At the ML-r²SCAN level, NbRu₃P₂ (Pmc2₁) shows an interband ε2 (1.5 eV) of 34.5. At the ML-r²SCAN level, La5Os6 (C2/m) shows an interband ε2 (1.5 eV) of 29.7. According to ML-r²SCAN, MnRuGe4 (I4/mcm) has an interband ε2 (1.5 eV) of 29.3. At the ML-r²SCAN level, Sr₂Zr₄Cu₃Ni₆ (P2₁2₁2₁) shows an interband ε2 (1.5 eV) of 24.5. At the ML-r²SCAN level, YMg₃Cu₁₀Ni₂Ag₃ (Cm) shows an interband ε2 (1.5 eV) of 19.6. At the ML-r²SCAN level, Co17Bi7B9C7 (Cmcm) shows an interband ε2 (1.5 eV) of 24.0. According to ML-r²SCAN, Y₂Zn₆Cu₉Sn₄ (Pca2₁) has an interband ε2 (1.5 eV) of 30.7. According to ML-r²SCAN, CaRhPtGa₂ (Pm) has an interband ε2 (1.5 eV) of 23.8. According to ML-r²SCAN, YSnSi₂ (Cmcm) has an interband ε2 (1.5 eV) of 31.0. According to ML-r²SCAN, CaAgIn₂ (R3m) has an interband ε2 (1.5 eV) of 29.2. At the ML-r²SCAN level, Yb₃Ga₄Si₄ (Immm) shows an interband ε2 (1.5 eV) of 22.2. At the ML-r²SCAN level, Ba2YAg (P4/mmm) shows an interband ε2 (1.5 eV) of 14.8. At the ML-r²SCAN level, Ni₂PdP (Cmcm) shows an interband ε2 (1.5 eV) of 22.9. According to ML-r²SCAN, Th₃NiPt₂Au₃ (P6̄2m) has an interband ε2 (1.5 eV) of 23.6. According to ML-r²SCAN, Y3Au7Sn3 (P63/m) has an interband ε2 (1.5 eV) of 26.0. According to ML-r²SCAN, Sr4Pd2In3 (C2/m) has an interband ε2 (1.5 eV) of 18.0.